Task: estimate the ML-r2SCAN+rVV10 result for amorphous Ge34Te66 (remark: a learned potential made the glass).
Answer: Young's modulus 23 GPa

Task: estimate the ML-r2SCAN result for a-Fe63Hf6B31 (remark: a learned potential made the glass; the modulus is about 15% above a fully relaxed glass's).
Answer: Young's modulus 196 GPa

Task: estimate the ML-r2SCAN+rVV10 result for non-crystalline (SiO2)0.729(La2O3)0.105(WO3)0.166 (remark: a learned potential made the glass).
Answer: Young's modulus 55 GPa

Task: estimate the ML-r2SCAN+rVV10 result for non-crystalline (TiO2)0.49(HfO2)0.39(SiO2)0.12 (remark: a learned potential made the glass).
Answer: Young's modulus 123 GPa

Task: estimate the ML-r2SCAN+rVV10 result for amorphous Si97Al3 oxide (remark: a learned potential made the glass).
Answer: Young's modulus 69 GPa

Task: estimate the ML-r2SCAN+rVV10 result for non-crystalline (Ta2O5)0.29(MgO)0.465(PbO)0.245 (remark: a learned potential made the glass).
Answer: Young's modulus 82 GPa

Task: estimate the ML-r2SCAN+rVV10 result for non-crystalline Ga15Ge20Si22S43 (remark: a learned potential made the glass).
Answer: Young's modulus 50 GPa

Q: What does ML-r2SCAN+rVV10 give for amorphous C79Ni21 at 2.146 g/cm³ (remark: a learned potential made the glass)?
A: The Young's modulus is 204 GPa.

Q: What does ML-r2SCAN+rVV10 give for non-crystalline (Ta2O5)0.661(Al2O3)0.174(PbO)0.165 (remark: a learned potential made the glass)?
A: The Young's modulus is 84 GPa.

Q: What does ML-r2SCAN+rVV10 give for non-crystalline Ga12Se72S16 (remark: a learned potential made the glass)?
A: The Young's modulus is 15 GPa.

Task: estimate the ML-r2SCAN+rVV10 result for amorphous B49Si28H15N8 at 1.614 g/cm³ (remark: a learned potential made the glass).
Answer: Young's modulus 71 GPa

Q: What does ML-r2SCAN+rVV10 give for non-crystalline (BaO)0.46(HfO2)0.4(ZrO2)0.14 (remark: a learned potential made the glass)?
A: The Young's modulus is 69 GPa.